Estimated by a model fitted to DFT

4H-SiC, Zn on Si's site next to interstitial Na by ML-estimated HSE06 (remark: shallow levels aren't counted) -> charge transition level (0/-1) below the conduction band minimum 2.6 eV
baddeleyite-type HfO2, single K interstitial and Li at a site normally held by Hf on neighbouring sites by ML-predicted HSE06 -> binding energy (positive if they attract) (Li_Hf(-3) + K_i(+1) → Li_Hf–K_i(-2)) 1.98 eV
theta-Al2O3 (space group C2/m), single F interstitial next to one B atom in place of a host Al atom by estimated HSE06 -> binding energy for all-neutral constituents 0.69 eV
monoclinic ZrO2 (space group P21/c), B replacing a Zr atom next to an O_i interstitial by ML-estimated HSE06 -> binding energy (positive if they attract) (B_Zr(0) + O_i(0) → B_Zr–O_i(0)) 1.3 eV
zincite (ZnO), Ge_Zn-Nb_Zn pair by estimated HSE06 (remark: shallow levels aren't counted) -> thermodynamic +5/+4 level above the valence band 0.93 eV
α-GaN, interstitial Ga next to interstitial H by ML-HSE06 -> binding energy (positive if they attract) (Fermi level at the valence band's top) -0.98 eV
Hf0.5Zr0.5O2 in hafnia's polar orthorhombic form, with Hf and Zr in alternate (001) planes, W at a Hf site next to an O vacancy by estimated HSE06 -> energy lowering upon pairing, W_Hf(-3) + v_O(-1) → W_Hf–v_O(-4) 1.53 eV
alpha-quartz SiO2 (space group P3221), complex of a single H interstitial and a single Ga atom replacing Si at nearest-neighbour separation by ML-predicted HSE06 -> binding energy with pair and constituents neutral 6 eV
rhombohedral LaAlO3, Ge_La-Sr_Al complex by ML-predicted HSE06 -> complex binding energy with E_F at the conduction band's bottom 0.07 eV
zinc-blende SiGe, Sb atom occupying a Ge site next to an extra, interstitial H atom, an ordered alloy by ML-estimated HSE06 -> binding energy (positive if they attract) (Sb_Ge(+1) + H_i(+1) → Sb_Ge–H_i(+2)) -0.34 eV
beta-Ga2O3 (space group C2/m), Fe occupying one Ga site immediately neighbouring Cr at an interstitial site by ML-predicted HSE06 -> binding energy with the Fermi level at the host's own trapped hole's level -0.32 eV
β-Si3N4 (space group P63/m), Sc at a Si site paired with interstitial H by ML-HSE06 -> binding energy of the neutral pair 4.68 eV
cubic In2O3, Ti at a site normally held by In and a single C interstitial side by side by ML-predicted HSE06 -> neutral-state association energy 0.64 eV
zinc-blende InP (space group F-43m), Ni_In-In_i pair by ML-estimated HSE06 -> binding energy (Fermi level at the conduction band's bottom) 0.94 eV
zinc-blende GaAs, single F interstitial directly beside O on the As sublattice by ML-HSE06 -> energy lowering upon pairing, O_As(+1) + F_i(-1) → O_As–F_i(0) 1.33 eV
bixbyite Y2O3, C occupying one O site adjacent to interstitial Cu by surrogate HSE06 -> fixed-charge binding energy for C_O(+1) + Cu_i(+1) → C_O–Cu_i(+2) 0.69 eV
C (space group Fd-3m), substitutional Cl on the C site next to Ga at a site normally held by C by ML-estimated HSE06 -> energy released by the reaction Cl_C(-1) + Ga_C(-1) → Cl_C–Ga_C(-2) 1.26 eV
tetragonal SrTiO3, one Zn atom in place of a host Sr atom and substitutional C on the Sr site side by side by ML-estimated HSE06 (remark: shallow levels aren't counted) -> -2/-4 level, VBM-referenced 3.31 eV
Ti (space group P63/mmc), Se hopping via vacancies, hcp, on Ti's site, paired with a vacancy of Ti by surrogate r2SCAN -> long-range migration barrier 1.01 eV
crystalline InGaZnO4, with Ga and Zn ordered in rows, Ag_Ga substitutional defect as a nearest neighbour of the O_i defect by surrogate HSE06 -> complex binding energy with E_F at the valence band's top 0.27 eV
GeO2, interstitially diffusing Mo in charge state +1, rutile by ML-estimated r2SCAN -> activation energy for migration 1.67 eV
zinc-blende BAs, Zr in interstitial configuration in charge state 0 by surrogate r2SCAN -> long-range migration barrier 2.7 eV
wurtzite BeO, one Ti atom in place of a host Be atom and Cu at an interstitial site on neighbouring sites by estimated HSE06 (remark: shallow levels aren't counted) -> position of the +1/0 level above the VBM 7.06 eV
diamond-cubic Ge (space group Fd-3m), complex of P substituting for Ge and a N interstitial by ML-HSE06 -> binding energy with pair and constituents neutral 1.12 eV